## Sc2PdGa (space group Fm-3m), neutral Ga vacancy
ML-r2SCAN results
total magnetic moment difference (cell with one vacancy minus perfect cell): 0.00 Bohr magnetons

## monoclinic AsLaO4 (space group P21/c), neutral vacancy on the oxygen sublattice
ML-r2SCAN results
total magnetic moment difference (cell with one vacancy minus perfect cell): 0.00 Bohr magnetons

## rhombohedral C4Hf3V (space group R-3m), neutral vacancy on the carbon sublattice
ML-r2SCAN results
total magnetic moment difference (cell with one vacancy minus perfect cell): 0.01 Bohr magnetons

## tetragonal Fe2O4Ti (space group P4322), neutral vacancy on the oxygen sublattice
ML-r2SCAN+U results
total magnetic moment difference (cell with one vacancy minus perfect cell): 0.00 Bohr magnetons

## hexagonal NbPtS2 (space group P63/mmc), neutral vacancy on the platinum sublattice
ML-r2SCAN results
total magnetic moment difference (cell with one vacancy minus perfect cell): 0.00 Bohr magnetons

## ZrNi6Ir4 (space group P-6m2), neutral Ni vacancy
ML-r2SCAN results
total magnetic moment difference (cell with one vacancy minus perfect cell): -0.43 Bohr magnetons

## Ca3Pd7In2 (space group R-3m), neutral In vacancy
ML-r2SCAN results
total magnetic moment difference (cell with one vacancy minus perfect cell): 0.00 Bohr magnetons

## ZnCa3Ta4O14 (space group R-3m), neutral O vacancy
ML-HSE06 results
total magnetic moment difference (cell with one vacancy minus perfect cell): 0.00 Bohr magnetons

## trigonal BiGeRbTe3 (space group P3m1), neutral vacancy on the tellurium sublattice
ML-r2SCAN results
total magnetic moment difference (cell with one vacancy minus perfect cell): 0.00 Bohr magnetons

## La3AlN (space group Cmcm), neutral N vacancy
ML-r2SCAN results
total magnetic moment difference (cell with one vacancy minus perfect cell): 0.00 Bohr magnetons

## monoclinic AgLiSe4Y2 (space group P2/m), neutral vacancy on the selenium sublattice
ML-r2SCAN+rVV10 results
total magnetic moment difference (cell with one vacancy minus perfect cell): 0.00 Bohr magnetons

## orthorhombic Mg2Mn4Se12Si3 (space group Fmm2), neutral vacancy on the selenium sublattice
ML-r2SCANh results
total magnetic moment difference (cell with one vacancy minus perfect cell): 0.00 Bohr magnetons

## cubic Cu3O12RaTi4 (space group Im-3), neutral vacancy on the oxygen sublattice
ML-r2SCAN results
total magnetic moment difference (cell with one vacancy minus perfect cell): 1.01 Bohr magnetons

## CsKAg4Te2Se (space group P4/nmm), neutral Se vacancy
ML-r2SCAN+rVV10 results
total magnetic moment difference (cell with one vacancy minus perfect cell): 0.00 Bohr magnetons

## U7O13 (space group P-1), neutral U vacancy
ML-r2SCAN+U results
total magnetic moment difference (cell with one vacancy minus perfect cell): -3.76 Bohr magnetons

## tetragonal Fe3Pt4 (space group I4/mmm), neutral vacancy on the platinum sublattice
ML-r2SCAN results
total magnetic moment difference (cell with one vacancy minus perfect cell): -0.05 Bohr magnetons

## triclinic HfO9Sr3Ti2 (space group P1), neutral vacancy on the oxygen sublattice
ML-r2SCAN+U results
total magnetic moment difference (cell with one vacancy minus perfect cell): 0.02 Bohr magnetons

## cubic Ag3KO12Ru4 (space group Im-3), neutral vacancy on the oxygen sublattice
ML-r2SCAN results
total magnetic moment difference (cell with one vacancy minus perfect cell): 0.01 Bohr magnetons

## cubic BPt3 (space group Pm-3m), neutral vacancy on the boron sublattice
ML-r2SCAN results
total magnetic moment difference (cell with one vacancy minus perfect cell): 0.00 Bohr magnetons

## monoclinic CrFeSb6 (space group C2/m), neutral vacancy on the iron sublattice
ML-r2SCAN results
total magnetic moment difference (cell with one vacancy minus perfect cell): 0.17 Bohr magnetons

## monoclinic BiO6RuSr2 (space group C2/m), neutral vacancy on the oxygen sublattice
ML-r2SCAN results
total magnetic moment difference (cell with one vacancy minus perfect cell): 0.03 Bohr magnetons

## trigonal As2S6Sr9 (space group P-31m), neutral vacancy on the sulfur sublattice
ML-r2SCAN results
total magnetic moment difference (cell with one vacancy minus perfect cell): 0.00 Bohr magnetons

## monoclinic ordered In0.8Ga0.2N (space group P21), neutral vacancy on the nitrogen sublattice
ML-r2SCAN results
total magnetic moment difference (cell with one vacancy minus perfect cell): 0.00 Bohr magnetons

## orthorhombic Al20BiGd11O48 (space group F222), neutral vacancy on the oxygen sublattice
ML-r2SCAN results
total magnetic moment difference (cell with one vacancy minus perfect cell): 0.00 Bohr magnetons